Q: What does ML-r²SCAN give for the GdZn3(1 1 0) surface (Cmc21)?
A: The work function is 3.72 eV.

Q: What does ML-r2SCAN+rVV10 with HSE06 band edges give for R-3m TlBiTe2(10-14) on I-42d AgInSe2(110)?
A: The valence band offset of TlBiTe2 with respect to AgInSe2 is 0.47 eV.

Q: What does ML-r²SCAN give for the rutile NiO2(2 1 0) surface?
A: The work function is 6.76 eV.

Task: estimate the ML-r2SCAN+rVV10 with HSE06 band edges result for monolayer MoSi2N4 on HfTe2 (remark: this method failed a lab check).
Answer: electron Schottky barrier 1.24 eV